These calculated values have been blurred a little, so none is exact.

Applied to Sn_Si at the a-Ti0.50Si0.50/Si contact (sample 16, plane 2, site 4, neighbours: 3 Ti, 3 Si), approximate HSE06 with spin–orbit coupling gives the shift of the electron barrier as -0.12 eV.
For reference, the approximate r²SCAN upper bound on the migration barrier (in all three dimensions) for H_i diffusion in ordered ferroelectric Hf0.5Zr0.5O2 (Pc, 1- charge state) is about 2.0 eV.
Property: unrelaxed work of separation; system: a crystalline Zr3Pb/a-ZrO2 gate stack (remark: a learned potential made the glass); approximate r²SCAN value: about 3.76 J/m².
Question: For a complex of a carbon-for-oxygen substitution and a carbon-for-oxygen substitution (C_O–C_O) in ferroelectric orthorhombic hafnia (remark: a level of C_O–C_O may be missing), what is the binding energy (positive if they attract) (C_O(0) + C_O(+1) → C_O–C_O(+1)) in approximate HSE06? Answer: 5.8 eV.
The approximate HSE06 result for the transition level above valence band (+2/+1) of a complex of a molybdenum-for-indium substitution and a tin-for-indium substitution (Mo_In–Sn_In) in c-indium(III) oxide (remark: at or just beyond a band edge in HSE06) is about 2.5 eV.
With exchange and correlation described by approximate HSE06, the migration barrier (in all three dimensions) for migration of the In_Zn–V_Zn pair in zinc blende ZnS (F-43m, 1- charge state) is about 0.83 eV.
The approximate HSE06 functional places the binding energy (positive if they attract) (between neutral defects) for Mg on Zr's site next to Si on Zr's site in monoclinic ZrO2 (P21/c) (remark: the host may rearrange around Mg_Zr–Si_Zr(0)) at 0.92 eV.
The short answer is that the approximate HSE06 with spin–orbit coupling hole barrier from the first layer into the second for the interface of GaAs0.125Sb0.875 with Al0.1875Ga0.8125Sb, (001) orientation, at the in-plane lattice constant of GaSb is about -0.12 eV.
For a complex of a sulfur-for-arsenic substitution and hydrogen at an interstitial site (S_As–H_i) in CuAu-I ordered In0.5Ga0.5As (an ordered alloy), the binding energy (positive if they attract) (between neutral defects) at the approximate HSE06 level of theory is 0.25 eV.
As for a complex of an aluminum-for-silicon substitution and a fluorine-for-oxygen substitution (Al_Si–F_O) in tetragonal zirconium orthosilicate (ZrSiO4) (I41/amd), the lowest energy found relative to the nearest pair (charge 0, 4.01 Å apart) with approximate r²SCAN comes out at about 0.54 eV.
Using approximate r²SCAN+rVV10 with HSE06 band edges, we find that the conduction offset (film less substrate) for Fm-3m SrO(100) on Cmc21 Bi2SiO5(110) is 1.55 eV.
Next is Ge_i diffusion in zinc(II) selenide (ZnSe) (neutral charge state), where approximate HSE06 puts the migration barrier (in all three dimensions) at 0.5 eV.
The segregation energy from the bulk for P substituting for Ge in plane 4 (site 3, 1 Ge and 3 Si neighbors) at the a-Ti0.50(Si,Ge)0.50/Si0.5Ge0.5 interface, sample 6, according to approximate r²SCAN (VASP, relaxed), is -0.62 eV.
For a sulfur-for-oxygen substitution (S_O) in monoclinic hafnia (P21/c), we find the approximate HSE06 metastable transition level below conduction band (+5/+4) to be about 5.37 eV.
The unrelaxed work of separation for the ZrN(100)/single-layer MoSi2N4 junction, according to approximate r²SCAN+rVV10, is 0.90 J/m².
Approximate r²SCAN+rVV10 with HSE06 band edges electron barrier from the lower sheet into the upper for the 2D heterostructure Mo0.75W0.25Se2/ZrNBr: 0.29 eV.
For a complex of a boron-for-silicon substitution and a phosphorus-for-silicon substitution (B_Si–P_Si) in 4H-silicon carbide (P63mc), the binding energy (positive if they attract) (between neutral defects) at the approximate HSE06 level of theory is about 3.09 eV.
Property: work of separation; system: P63/mmc Ti3SiC2(0001) on I4/mmm Pr2O2Te(103) (remark: this method failed a lab check: work of separation); approximate r²SCAN+rVV10 value: 2.33 J/m².
